Surrogate-model predictions

Li₂PdO₂(001)/RuAs₂(010) | ML-predicted r2SCAN+rVV10 | interfacial work of separation 0.4 J/m2